Surrogate-model predictions

P6/mmm ScB2(11-20) on Pnma BeAl2O4(101) by surrogate r²SCAN+rVV10 (remark: this method failed a lab check: work of separation) → ideal work of separation 2.5 J m-2
P63/mmc V2AlC(0001) on Fm-3m BaTe(100) by surrogate r²SCAN+rVV10 (remark: this method failed a lab check: work of separation) → ideal work of separation 1.4 J m-2